Surrogate-model predictions

{"compound": "cubic RbI (110) deposited on tetragonal CaMoO₄ (112)", "method": "estimated r²SCAN+rVV10", "work of separation per unit area [J/m2]": 0.51}
{"compound": "hexagonal TaSi₂ (101̄1) deposited on monoclinic BiSe₂ (101̄)", "method": "estimated r²SCAN+rVV10", "remark": "this method failed a lab check: work of separation", "work of separation per unit area [J/m2]": 1.81}
{"compound": "P63/mmc C(0001) on Cmcm NiB(111)", "method": "estimated r²SCAN+rVV10", "work of separation per unit area [J/m2]": 0.4}
{"compound": "hexagonal close-packed Lu (101̄1) deposited on hexagonal Ti₂GaC (0001)", "method": "estimated r²SCAN+rVV10", "work of separation per unit area [J/m2]": 3.17}
{"compound": "Cd(0001) on WO3(010) (monoclinic tungsten trioxide structure)", "method": "estimated r²SCAN+rVV10", "remark": "this method failed a lab check: a work of adhesion's change between two substrates", "interface separation energy [J/m2]": 0.49}
{"compound": "orthorhombic TiGe₂ (010) deposited on hexagonal ZrB₂ (0001)", "method": "estimated r²SCAN+rVV10", "work of separation per unit area [J/m2]": 3.77}
{"compound": "cubic CoAl (110) deposited on orthorhombic InGaN₂ (100) [wurtzite (11-20)]", "method": "estimated r²SCAN+rVV10", "remark": "this method failed a lab check: work of separation", "work of separation per unit area [J/m2]": 2.27}
{"compound": "cubic YB₆ (111) deposited on cubic NdB₆ (111)", "method": "estimated r²SCAN+rVV10", "work of separation per unit area [J/m2]": 2.96}
{"compound": "monoclinic Gd₃BiO₃ (100) deposited on tetragonal ZnSnP₂ (110)", "method": "estimated r²SCAN+rVV10", "work of separation per unit area [J/m2]": 1.28}
{"compound": "hexagonal close-packed Lu (0001) deposited on orthorhombic V₃B₄ (001)", "method": "estimated r²SCAN+rVV10", "work of separation per unit area [J/m2]": 3.93}
{"compound": "R-3m SmSI(0001) on P63mc BeO(10-10)", "method": "estimated r²SCAN+rVV10", "work of separation per unit area [J/m2]": 0.25}
{"compound": "monoclinic CuAl (001) deposited on chalcopyrite CuAlTe₂ (110)", "method": "estimated r²SCAN+rVV10", "remark": "this method failed a lab check: work of separation", "work of separation per unit area [J/m2]": 1.38}
{"compound": "tetragonal MgF₂ (100) deposited on cubic SrSe (100)", "method": "estimated r²SCAN+rVV10", "work of separation per unit area [J/m2]": 0.67}
{"compound": "Pm-3m SrMg(100) on Pnma SnSe(100)", "method": "estimated r²SCAN+rVV10", "remark": "this method failed a lab check: work of separation", "work of separation per unit area [J/m2]": 1.29}
{"compound": "R3m MoS2(0001) on P42/mnm SnO2(110)", "method": "estimated r²SCAN+rVV10", "work of separation per unit area [J/m2]": 0.38}
{"compound": "YAlO₃ (001) with a Sr (001) overlayer", "method": "estimated r²SCAN+rVV10", "remark": "this method failed a lab check: a work of adhesion's change between two substrates", "interface separation energy [J/m2]": 0.86}